## AgAs6Fe6Se6 (#143)
ML-r2SCAN results
B0: 100 GPa

## Ga3HoMn (#221)
ML-r2SCAN+rVV10 results
heat of formation: -0.48 eV/atom

## Nb3In on β-Ga2O3(010)
ML-r2SCAN with HSE06 band edges results
remark: this method failed a lab check
Schottky barrier Φn: 0.36 eV

## Mo3Si on In2AsP(001)
ML-r2SCAN results
interface energy per unit area: 1.17 J/m2

## CuNbS3 (#62), Cl_{S} defect, at the defect's most favorable μ limit
ML-r2SCAN with HSE06 band edges results
remark: further charges may be stable
formation energy (EF = Eg/2): 0.26 eV

## BeF6LuRb (#11)
ML-r2SCAN results
CBM effective mass: 0.58 m_0

## In0.125Ga0.875As0.125Sb0.875/Al0.6875Ga0.3125As0.4375Sb0.5625 on GaAs(001)
ML-HSE06+SOC results
remark: this method failed a lab check
ΔEv (In0.125Ga0.875As0.125Sb0.875 relative to Al0.6875Ga0.3125As0.4375Sb0.5625): 0.70 eV

## Ag3BaF6 (#65)
ML-r2SCAN results
clamped-ion permittivity ε∞ computed with the r2SCAN functional: 3.92

## crystalline VTiN2 on amorphous HfO2
ML-r2SCAN results
remark: a learned potential made the glass
unrelaxed Wad: 1.66 J/m2

## glassy SiSbTeS (atomic ratio Si:Sb:Te:S = 5:10:6:79)
ML-r2SCAN+D3 results
remark: a learned potential made the glass
estimated energy gap excluding band tails: 1.68 eV

## AsCl5Rb2 (#2)
ML-r2SCAN+rVV10 results
estimated bandgap: 3.53 eV

## glassy Ta20.4W7.2O72.5
ML-r2SCAN with HSE06's shift results
remark: a learned potential made the glass; this method failed a lab check
estimated Tauc gap: 4.21 eV

## AuCl4 (#43)
ML-r2SCAN results
B0: 9.8 GPa

## SrSb2O6 (P-31m), interstitial Sb
ML-r2SCAN with HSE06 band edges results
remark: further charges may be stable
ε(+/0) − Ev: 4.55 eV

## SrPdAuSb2 (P21/m)
ML-r2SCAN+rVV10 results
estimated bandgap: 0.00 eV

## At5GdNa2 (#221)
ML-r2SCAN+rVV10 results
G-modulus: 7.9 GPa

## Fe(110) on SrF2(110) (fluorite structure)
ML-r2SCAN+rVV10 with HSE06 band edges results
Schottky barrier Φn: 3.24 eV

## amorphous Al0.8Hf0.2O0.97N0.42/Ge7Sn gate stack
ML-r2SCAN with hybrid band edges results
remark: a learned potential made the glass; this method failed a lab check
conduction-edge offset (Al0.8Hf0.2O0.97N0.42 relative to Ge7Sn): 2.74 eV

## (10-1) CaLu2O5Sr surface (#11), from the bulk band edges
ML-r2SCAN results
E_vac − E_VBM: 4.40 eV

## Au14Ba2Ge8Hg7O7S25 (#7)
ML-HSE06 results
heat of formation: -0.53 eV/atom

## Ba3HfSe5 (#20)
ML-r2SCAN+rVV10 results
estimated bandgap: 1.37 eV

## BeMnO8S2 (#12)
ML-r2SCAN+U results
heat of formation: -1.92 eV/atom

## Ir2Tc (#139)
ML-r2SCAN results
G-modulus: 230 GPa

## BaZrO3/Ba0.5Ca0.5Zr0.25Hf0.75O3 on BaZr0.75Sn0.25O3(001)
an ML model of a dielectric-dependent hybrid+SOC results
remark: this method failed a lab check
ΔEc (Ba0.5Ca0.5Zr0.25Hf0.75O3 relative to BaZrO3): 0.47 eV